formula & functional & remark & separation work [J m⁻²] \\
\hline
bilayer ZnGa2Se4 & ML-r²SCAN+rVV10 & this method failed a lab check & 0.302 \\